Surrogate-model predictions

According to surrogate HSE06 hybrid DFT, the iodine-nitrogen pair (I_O–N_i) in bromellite (beryllium oxide) has a binding energy (positive if they attract) (I_O(+2) + N_i(+2) → I_O–N_i(+4)) of -1.32 eV.
At the ML-predicted HSE06 hybrid DFT level, the manganese-sodium pair (Mn_Hf–Na_Zr) in HZO (Pc) (ordered arrangement of the alloy atoms) shows a binding energy (positive if they attract) (Mn_Hf(-1) + Na_Zr(-3) → Mn_Hf–Na_Zr(-4)) of -0.18 eV.
At the ML-predicted HSE06 hybrid DFT level, the carbon-tantalum pair (C_O–Ta_Ga) in beta-gallium oxide shows a binding energy (positive if they attract) (between neutral defects) of 1.95 eV.
According to ML-HSE06 hybrid DFT, the carbon-iodine pair (C_Ga–I_N) in wurtzite gallium nitride (P63mc) has a binding energy (positive if they attract) (C_Ga(+1) + I_N(+2) → C_Ga–I_N(+3)) of 0.5 eV.
At the ML-estimated HSE06 hybrid DFT level, hafnium-site magnesium complexed with vanadium at an interstitial site in baddeleyite-type hafnium oxide (remark: shallow levels aren't counted) shows a transition level above valence band (-2/-3) of 5.46 eV.
According to surrogate HSE06 hybrid DFT, the magnesium-sulfur pair (Mg_Al–S_O) in sapphire (alumina) has a binding energy (positive if they attract) (Mg_Al(-1) + S_O(0) → Mg_Al–S_O(-1)) of 0.01 eV.
At the ML-estimated HSE06 hybrid DFT level, the carbon-vacancy pair (C_Ge–V_Ge) in argutite (germanium dioxide) shows a binding energy (positive if they attract) (C_Ge(0) + v_Ge(0) → C_Ge–v_Ge(0)) of 1.11 eV.
At the ML-HSE06 hybrid DFT level, the oxygen-sulfur pair (O_Te–S_Te) in zinc-blende ZnTe shows a binding energy (positive if they attract) (O_Te(0) + S_Te(0) → O_Te–S_Te(0)) of 0.14 eV.
According to ML-predicted HSE06 hybrid DFT, migration of the cadmium interstitial in diamond-cubic carbon (Fd-3m) (q = +1) has a migration barrier of 2.16 eV.
At the surrogate HSE06 hybrid DFT level, As on Si's site next to Hf on Si's site in Si2N2O (Cmc21) (remark: shallow levels aren't counted) shows a transition level above valence band (-1/-3) of 6.05 eV.
According to ML-estimated r2SCAN meta-GGA, Nb migration by the vacancy mechanism in ZnS (F-43m) (zinc-blende, on Zn's site, paired with a vacancy of Zn, charge -2) has a migration barrier of 1.66 eV.
At the surrogate HSE06 hybrid DFT level, the palladium-oxygen pair (Pd_C–O_i) in 4H-silicon carbide (remark: shallow levels aren't counted) shows a transition level below conduction band (+1/0) of 1.88 eV.
At the estimated HSE06 hybrid DFT level, the antimony-yttrium pair (Sb_In–Y_In) in cubic indium phosphide (F-43m) shows a binding energy (positive if they attract) (between neutral defects) of 0.05 eV.
According to estimated HSE06 hybrid DFT, Si on Y's site next to Te on O's site in cubic Y2O3 (Ia-3) (remark: shallow levels aren't counted) has a transition level above valence band (-2/-3) of 5.62 eV.
At the ML-estimated HSE06 hybrid DFT level, the manganese-nitrogen pair (Mn_La–N_i) in hexagonal lanthanum oxide (P-3m1) shows a binding energy (positive if they attract) (Mn_La(+1) + N_i(+2) → Mn_La–N_i(+3)) of 0.97 eV.
According to ML-HSE06 hybrid DFT, Si on As's site next to interstitial O in cubic BAs (F-43m) has a binding energy (positive if they attract) (Fermi level at mid-gap) of 0.33 eV.
According to ML-predicted HSE06 hybrid DFT, Sb on Si's site next to Te on O's site in alpha-quartz SiO2 (P3221) has a binding energy (positive if they attract) (Sb_Si(-1) + Te_O(0) → Sb_Si–Te_O(-1)) of 1.45 eV.
According to estimated r2SCAN meta-GGA, migration of the calcium interstitial in zinc-blende gallium phosphide (F-43m) (q = +2) has a migration barrier of 1.46 eV.
At the ML-predicted HSE06 hybrid DFT level, the niobium-beryllium pair (Nb_Zr–Be_i) in zircon (ZrSiO4) shows a binding energy (positive if they attract) (Nb_Zr(-1) + Be_i(0) → Nb_Zr–Be_i(-1)) of 0.64 eV.
According to ML-estimated HSE06 hybrid DFT, interstitial C next to interstitial F in zinc-blende GaAs (F-43m) has a binding energy (positive if they attract) (Fermi level at the valence band's top) of 1.14 eV.
According to surrogate HSE06 hybrid DFT, the cadmium-hydrogen pair (Cd_Si–H_i) in β-silicon nitride (P63/m) (remark: shallow levels aren't counted) has a transition level above valence band (+1/0) of 0.09 eV.
At the surrogate HSE06 hybrid DFT level, the gallium-tungsten pair (Ga_Ca–W_Ca) in cubic calcium fluoride (remark: shallow levels aren't counted) shows a transition level above valence band (+2/+1) of 6.16 eV.
At the ML-HSE06 hybrid DFT level, the scandium-silicon pair (Sc_Al–Si_N) in wurtzite aluminum nitride (P63mc) shows a binding energy (positive if they attract) (Sc_Al(0) + Si_N(+5) → Sc_Al–Si_N(+5)) of 0.74 eV.
At the surrogate HSE06 hybrid DFT level, the boron-fluorine pair (B_Ge–F_Ge) in diamond-cubic germanium (remark: shallow levels aren't counted) shows a transition level above valence band (+2/+1) of 0.29 eV.